Estimates, from a fitted model

# ML-estimated mean atomic volume [Å³]; ML-estimated shear modulus [GPa]; ML-estimated modulus of compression [gigapascals]; ML-estimated Debye temperature [K]
B2Cl2Cs2O6Pb [I41/amd], 19.45 12.3 25.9 199
CeCdGe, 24.6 38.2 67 245
Y2Mo4S15, 23.7 16.1 27.1 245
Rb2SrP2H16S6O8, 13.86 8.6 17.5 262
CaCl1.98Br0.02, 28.1 12.0 25.7 255
BF, 14.38 4.96 5.1 212
Na5CaGa2CoO8, 13.41 31.4 74 421
Nb2As0.19S0.81C, 13.91 102 202 454